ML-r2SCANh predicts that triclinic MgV2Ge3O12 (P1) has an enthalpy of formation of -2.2 eV atom⁻¹.

ML-r2SCAN+rVV10 with HSE06 band edges predicts that 1L HfSe2 contacted by AuIn2(111) (remark: this method failed a lab check) has an E_c − E_F at the interface of 0.2 eV.

ML-r2SCAN gives cubic Sc3Cu3Bi4 intermetallic (I-43d) a high-frequency dielectric constant of 32.

ML-r2SCAN gives the (10-1) face of monoclinic Al24Ge5O46(CO2) (P2/m) a specific surface energy of 1.5 J m⁻².

ML-r2SCAN predicts that the (105) face of tetragonal TaNb2 intermetallic (I4/mmm) has an E_vac − E_F of 4.2 eV.

ML-r2SCAN+rVV10 with HSE06 band edges predicts that columbite CaNb2O6(110) on a zinc-blende ZnTe(110) substrate has a valence band lineup (CaNb2O6 measured from ZnTe) of -3.5 eV.

ML-r2SCAN gives trigonal barium strontium vanadium iodide BaSr2VI3 (20-21) (P3_121) a specific surface energy of 0.3 J m⁻².

ML-r2SCAN predicts that hexagonal Pr3TaO4Br6 (P6_3/m) has a conduction-band effective mass of 4 m0.

ML-r2SCAN gives tetragonal FeScGaIn intermetallic (P4/nmm) a plasma frequency of 4.2 eV.

ML-r2SCAN+rVV10 predicts that CuAu(101) deposited on HfC(110) (remark: this method failed a lab check) has a work of separation W_sep of 3.3 J m⁻².

ML-r2SCAN+rVV10 with HSE06 band edges gives hexagonal Na3As(10-10) on a rhombohedral NaTmS2(0001) substrate (remark: 4f levels left out) a valence band lineup (Na3As measured from NaTmS2) of 2.1 eV.

ML-r2SCAN with HSE06's shift gives a-Ti0.45Hf0.43Nb0.12O2.06 (remark: a learned potential made the glass; this method failed a lab check) a predicted E_g (Tauc) of 4.2 eV.